# Properties predicted by machine learning for materials that may not exist

With ML-r²SCAN, we obtain for Na2CeS3 (C2/c) a valence-band hole effective mass of 2.90 m_0.
With an ML model of the study of adsorption in HSE06 (starting from r²SCAN's structures), we obtain for the (114) surface of Ga2SbAs (P-4m2) a hydrogen adsorption energy calculated with the HSE06 hybrid functional of 0.57 eV.
With an ML model of the study of adsorption in HSE06 (starting from r²SCAN's structures), we obtain for a (210) slab of ZrCoSb (Pnma) an E_ads of OH (HSE06) of -1.22 eV.
With ML-HSE06 with spin-orbit coupling where it matters, over all directions, we obtain for LuNb2VO9 (P21/m) an electron effective mass of 1.95 m_0.
With ML-r²SCAN+rVV10, we obtain for face-centered cubic Pt(110) on an orthorhombic P2O5(100) substrate (remark: this method failed a lab check) an ideal work of separation of 0.30 J m⁻².
With ML-r²SCAN with HSE06 band edges, we obtain for Ru2B3 on a ZnTe(001) substrate (remark: this method failed a lab check) an n-type barrier height of 1.22 eV.
Calculations on SrBiFeO6 (P-31c) with ML-HSE06 yield an optical dielectric constant of 4.86.
Calculations on Cu on the Pb site in SrPb2O3 (Pnma) (at the chemical potential limit most favorable to the defect) with ML-r²SCAN with HSE06 band edges (remark: further charges may be stable) yield a formation energy with the Fermi level at midgap of 1.15 eV.